Surrogate-model predictions

{"compound": "Sm₂O₂Te(103) [I4/mmm] with an Y₂BiO₂(103) [I4/mmm] overlayer", "method": "ML-r2SCAN+rVV10", "remark": "this method failed a lab check: work of separation", "work of separation [J/m²]": 1.6}
{"compound": "Ti₂AlC(0001) [P6₃/mmc] with a SrPd₅(0001) [P6/mmm] overlayer", "method": "ML-r2SCAN+rVV10", "work of separation [J/m²]": 5.5}
{"compound": "HfSiO₄(100) [I4₁/amd] with a Ba₂ZnN₂(110) [I4/mmm] overlayer", "method": "ML-r2SCAN+rVV10", "work of separation [J/m²]": 0.7}
{"compound": "Co₂MnSi(110) [Fm3̄m] with a NdCd(100) [Pm3̄m] overlayer", "method": "ML-r2SCAN+rVV10", "work of separation [J/m²]": 3.2}
{"compound": "Re(0001) in contact with Ru-terminated RuSi(111) (caesium chloride structure)", "method": "ML-r2SCAN+rVV10", "remark": "this method has passed no lab check, and failed one on pairs that react", "work of separation [J/m²]": 4.2}
{"compound": "Ba(110) on Mo-ended Mo3Si(110) (A15 structure)", "method": "ML-r2SCAN+rVV10", "remark": "this method has passed no lab check, and failed one on pairs that react", "work of separation [J/m²]": 2.3}
{"compound": "Nb₃Al₂C(100) [P4₁32] with a Nb₄N₅(001) [I4/m] overlayer", "method": "ML-r2SCAN+rVV10", "work of separation [J/m²]": 3.5}
{"compound": "MgIn₂S₄(100) [Fd3̄m] with a NaCl(100) [Fm3̄m] overlayer", "method": "ML-r2SCAN+rVV10", "work of separation [J/m²]": 0.2}
{"compound": "TiAl(101) [P4/mmm] with a Nb₃Si₂(111) [P4/mbm] overlayer", "method": "ML-r2SCAN+rVV10", "work of separation [J/m²]": 3.7}
{"compound": "HgPo(100) [Fm3̄m] with a ZrB₂(101̄1) [P6/mmm] overlayer", "method": "ML-r2SCAN+rVV10", "work of separation [J/m²]": 1.9}
{"compound": "Ge(110) [Fd3̄m] with a Cs₂HgO₂(001) [I4/mmm] overlayer", "method": "ML-r2SCAN+rVV10", "work of separation [J/m²]": 0.3}
{"compound": "Pm-3m NbIr3(100) on Fm-3m ScN(100)", "method": "ML-r2SCAN+rVV10", "remark": "this method failed a lab check: work of separation", "work of separation [J/m²]": 2.7}
{"compound": "Y₅Si₃(0001) [P6₃/mcm] with an Au(110) [Fm3̄m] overlayer", "method": "ML-r2SCAN+rVV10", "work of separation [J/m²]": 3.8}
{"compound": "P4/mmm CoPt(001) on Cmcm La3TaO7(100)", "method": "ML-r2SCAN+rVV10", "remark": "this method failed a lab check: work of separation", "work of separation [J/m²]": 0.8}
{"compound": "Pm-3m VTc(110) on Aea2 Si2CN4(100)", "method": "ML-r2SCAN+rVV10", "remark": "this method failed a lab check: work of separation", "work of separation [J/m²]": 2.2}
{"compound": "Fm-3m PtIn2(110) on P-6m2 WN(10-10)", "method": "ML-r2SCAN+rVV10", "work of separation [J/m²]": 1.1}
{"compound": "Ti(0001) in contact with MgTiO₃(101̄4) (ilmenite structure)", "method": "ML-r2SCAN+rVV10", "remark": "this method failed a lab check: a work of adhesion's change between two substrates", "work of separation [J/m²]": 2.4}
{"compound": "W₂C(010) [Pbcn] with a LiPb(101̄1) [R3̄m] overlayer", "method": "ML-r2SCAN+rVV10", "work of separation [J/m²]": 2.6}
{"compound": "Co(0001) in contact with C(0001) (graphite structure)", "method": "ML-r2SCAN+rVV10", "remark": "this method failed its lab check", "work of separation [J/m²]": 0.3}
{"compound": "ZrRh₃(111) [Pm3̄m] with a NbN(101̄0) [P6̄m2] overlayer", "method": "ML-r2SCAN+rVV10", "work of separation [J/m²]": 3}
{"compound": "ZrO₂(100) [Pca2₁] with a Na₃OCl(100) [Pm3̄m] overlayer", "method": "ML-r2SCAN+rVV10", "work of separation [J/m²]": 1.5}
{"compound": "Cu(110) [Fm3̄m] with an YAg(111) [Pm3̄m] overlayer", "method": "ML-r2SCAN+rVV10", "work of separation [J/m²]": 2.7}
{"compound": "Pb(111) in contact with SiC(101̄0) (4H structure)", "method": "ML-r2SCAN+rVV10", "remark": "this method failed its lab check", "work of separation [J/m²]": 1.9}
{"compound": "Sr₂Ta₂O₇(010) [Cmcm] with a Nb₂Se₃(101̄) [P2₁/m] overlayer", "method": "ML-r2SCAN+rVV10", "remark": "this method failed a lab check: work of separation", "work of separation [J/m²]": 0.3}